Within ML-r2SCAN+rVV10, the U_Zr + Zr_U antisite pair in P5 U3 Zr1 in Imm2 (charge: 0) is found to have an energy to exchange two nearby atoms of 0.52 eV.

S and Sb on each other's sites in Sb2S3 in C2/m (charge: 0) was studied in ML-r2SCAN+rVV10, where its energy to exchange two nearby atoms equals 2.61 eV.

The Er_La + La_Er antisite pair in Er1 La1 P4 Sm2 in P2/m (charge: 0) was studied in ML-r2SCAN meta-GGA, where its energy to exchange two nearby atoms equals 0.04 eV.

The Pd_Au + Au_Pd antisite pair in Au6 Nb1 Pd2 in C2/m (charge: 0) was studied in ML-r2SCAN meta-GGA, where its energy to exchange two nearby atoms equals 0.06 eV.